Estimated by a model fitted to DFT

We ran ML-estimated r2SCAN+rVV10 on a Cr(110)/cubic C(110) stack (remark: this method failed a lab check: work of separation) and found that its work of separation is 5.96 J m-2.
We ran ML-estimated r2SCAN+rVV10 on a LaTe(100)/MgPd(110) stack and found that its work of separation is 1.44 J m-2.
We ran ML-estimated r2SCAN+rVV10 on I4/mmm HfH2(112) on Fd-3m Si(110) (remark: this method failed a lab check: work of separation) and found that its work of separation is 2.58 J m-2.
When Fm-3m KCl(110) on Fd-3m La2Zr2O7(110) is calculated with ML-estimated r2SCAN+rVV10, the work of separation is 0.42 J m-2.
When P42/mnm MnF2(100) on R-3m KErTe2(10-14) is calculated with ML-estimated r2SCAN+rVV10, the work of separation is 0.69 J m-2.
When the NbC(110)/Ce(111) interface is calculated with ML-estimated r2SCAN+rVV10 (remark: this method has passed no lab check, and failed one on pairs that react), the work of separation is 4.13 J m-2.
When a Ba<sub>2</sub>CaWO<sub>6</sub>(112)/SrHCl(001) stack is calculated with ML-estimated r2SCAN+rVV10, the work of separation is 0.7 J m-2.
We ran ML-estimated r2SCAN+rVV10 on R-3m B6P(10-11) on Fm-3m K2Pt(110) and found that its work of separation is 2.12 J m-2.
When the Sr-terminated SrMoO<sub>3</sub>(001)/Mo(110) interface is calculated with ML-estimated r2SCAN+rVV10 (remark: this method has passed no lab check, and failed one on pairs that react), the work of separation is 1.29 J m-2.
We ran ML-estimated r2SCAN+rVV10 on a ScPt(110)/NdSe<sub>2</sub>(100) stack (remark: this method failed a lab check: work of separation) and found that its work of separation is 1.37 J m-2.
When a BaMgF<sub>4</sub>(010)/Ba<sub>3</sub>Nb<sub>2</sub>O<sub>8</sub>(01-12) stack is calculated with ML-estimated r2SCAN+rVV10, the work of separation is 0.94 J m-2.
We ran ML-estimated r2SCAN+rVV10 on a SmRh(111)/TiB<sub>2</sub>(10-11) stack and found that its work of separation is 3.39 J m-2.
When I4/mmm Ca4Bi2O(001) on Fm-3m Mg2Sn(110) is calculated with ML-estimated r2SCAN+rVV10, the work of separation is 0.88 J m-2.
We ran ML-estimated r2SCAN+rVV10 on a GaAs(110)/RuSb<sub>2</sub>(110) stack and found that its work of separation is 0.74 J m-2.
We ran ML-estimated r2SCAN+rVV10 on a V<sub>5</sub>Si<sub>3</sub>(110)/InOF(011) stack (remark: this method failed a lab check: work of separation) and found that its work of separation is 2.57 J m-2.
We ran ML-estimated r2SCAN+rVV10 on a Ti<sub>3</sub>SiC<sub>2</sub>(0001)/Ti<sub>2</sub>AlN(0001) stack and found that its work of separation is 5.98 J m-2.
When Fm-3m KF(100) on Fd-3m La2Hf2O7(110) is calculated with ML-estimated r2SCAN+rVV10, the work of separation is 0.66 J m-2.
We ran ML-estimated r2SCAN+rVV10 on a V<sub>6</sub>C<sub>5</sub>(0001)/LaMg<sub>3</sub>(111) stack and found that its work of separation is 3.31 J m-2.
We ran ML-estimated r2SCAN+rVV10 on a Tm(0001)/Zr<sub>5</sub>Si<sub>3</sub>(10-11) stack and found that its work of separation is 2.86 J m-2.
When a Mo(100)/SrAgP(10-14) stack is calculated with ML-estimated r2SCAN+rVV10 (remark: this method failed a lab check: work of separation), the work of separation is 2.46 J m-2.
We ran ML-estimated r2SCAN+rVV10 on an YMg(111)/Li<sub>2</sub>Te(111) stack (remark: this method failed a lab check: work of separation) and found that its work of separation is 0.93 J m-2.
We ran ML-estimated r2SCAN+rVV10 on a Ni<sub>2</sub>B(101)/V<sub>2</sub>AlC(0001) stack and found that its work of separation is 5.41 J m-2.
When a CuAu(001)/Lu(10-10) stack is calculated with ML-estimated r2SCAN+rVV10, the work of separation is 3.89 J m-2.
We ran ML-estimated r2SCAN+rVV10 on P6/mmm HfB2(0001) on R-3c GaF3(01-12) (remark: this method failed a lab check: work of separation) and found that its work of separation is 2.91 J m-2.
When an AlB2-type YSi<sub>2</sub>(10-11)/Ag(100) stack is calculated with ML-estimated r2SCAN+rVV10, the work of separation is 1.68 J m-2.
We ran ML-estimated r2SCAN+rVV10 on Cmcm ZrGe2(001) on Fm-3m PtSn2(110) and found that its work of separation is 1.47 J m-2.
We ran ML-estimated r2SCAN+rVV10 on Fddd Sc2Te3(001) on F-43m CdS(110) and found that its work of separation is 0.95 J m-2.
When a Ni<sub>2</sub>In<sub>3</sub>(0001)/Cs<sub>2</sub>PbCl<sub>6</sub>(111) stack is calculated with ML-estimated r2SCAN+rVV10 (remark: this method failed a lab check: work of separation), the work of separation is 1.2 J m-2.
We ran ML-estimated r2SCAN+rVV10 on a WSe<sub>2</sub>(0001)/AlInP<sub>2</sub>(100) [zincblende (110)] stack and found that its work of separation is 0.29 J m-2.
When a NiAl(110)/Si<sub>2</sub>CN<sub>4</sub>(100) stack is calculated with ML-estimated r2SCAN+rVV10 (remark: this method failed a lab check: work of separation), the work of separation is 1.27 J m-2.
When the PbO(001)/NiAl(110) interface is calculated with ML-estimated r2SCAN+rVV10 (remark: this method failed a lab check: a work of adhesion's change between two substrates), the work of separation is 0.56 J m-2.
When a hexagonal La(0001)/Cu<sub>3</sub>Ge(001) stack is calculated with ML-estimated r2SCAN+rVV10, the work of separation is 2.57 J m-2.